# Approximate values from a learned model for materials that may not exist (not calculations)

Lu4Se3S3 (P-6)
functional: ML-r2SCAN+rVV10
m<sub>e</sub>* (DOS): 1.41 m₀

Ca2AgNi2V3O12 (I41/acd), (110) surface, from the bulk band edges
functional: ML-r2SCAN
electron affinity (EA): 3.93 eV

a-Si<sub>0.37</sub>Hf<sub>0.32</sub>Zr<sub>0.31</sub>O<sub>2</sub>
functional: ML-r2SCAN+rVV10
remark: a learned potential made the glass
⟨CN_cation⟩: 5.37

Tb2HgO4 (C2/m), at 300 K
functional: ML-r2SCAN
phonon frequency at which cumulative κ<sub>lat</sub> reaches 50% of the total: 43.0 cm-1

Mn<sub>3</sub>O<sub>5</sub>(OH) (Pnma, no. 62)
functional: ML-r2SCAN
Young's modulus E: 195 GPa

RbLiCrO<sub>4</sub> (Pna2<sub>1</sub>, no. 33)
functional: ML-r2SCAN
energy separation to the next conduction band: 0.00 eV

K2AgSb (Cmcm), Al on Sb's site
functional: ML-HSE06
remark: further charges may be stable
(−1/0) acceptor level below the conduction band: 0.48 eV

La11Ga9Ge6Pt3Rh4 (P4/mmm)
functional: ML-r2SCAN
predicted electronic band gap E<sub>g</sub> with SOC included: 0.00 eV

LaZnAsO (R-3m)
functional: ML-r2SCAN
vibrational frequency with the highest IR intensity: 297 cm-1

K4W2O6S2·3H2O (C2/c)
functional: ML-r2SCAN
predicted smallest direct gap including spin–orbit coupling (SOC): 4.15 eV

GeP<sub>2</sub>Se<sub>6</sub> (R3, no. 146)
functional: ML-r2SCAN+rVV10
m<sub>e</sub>* in the ab plane: 0.194 m₀

CaSrOTe (P4/nmm, no. 129)
functional: ML-r2SCAN + SOC
energy separation of the spin-split conduction bands: 0.0 meV

Ga<sub>2</sub>V<sub>3</sub>Bi (P-3m1, no. 164)
functional: ML-r2SCAN
remark: probably metallic, and in good metals electrons carry most of the heat
theoretical minimum κ<sub>L</sub>: 0.723 W/(m·K)

ordered CdGeAs<sub>1.5</sub>P<sub>0.5</sub> (C2, no. 5)
functional: ML-r2SCAN
maximum thickness-shear-mode (TSM) coupling coefficient k²: 0.1 %

K<sub>2</sub>PuUSnBr<sub>12</sub> (C2, no. 5)
functional: ML-r2SCAN+U
magnetization: 0.102 T

KTl(SeO<sub>4</sub>)<sub>2</sub> (C2/m, no. 12)
functional: ML-r2SCAN shifted to the HSE06 gap
long-wavelength refractive index: 1.74